Estimates for ideal, clean interfaces

crystal	functional	remark	work of interfacial separation [J/m²]
cubic CaF₂(110) covered by cubic ErMg(100)	ML-predicted r²SCAN+rVV10	this method failed a lab check: work of separation	1.2
Immm CsO(011) on R-3m CdCN2(11-20)	ML-predicted r²SCAN+rVV10	-	0.3
rhombohedral MoS₂(0001) covered by tetragonal CuInS₂(101)	ML-predicted r²SCAN+rVV10	-	0.3
orthorhombic SrSn(010) covered by hexagonal Mg(0001)	ML-predicted r²SCAN+rVV10	-	0.7